Li₄Nb₃O₁₂Sb in R3, Zn on the Li site (ZnLi), growth conditions giving the lowest defect formation energy
functional: ML-r²SCAN with HSE06 band edges
remark: further charges may be stable
midgap formation energy: -0.6 eV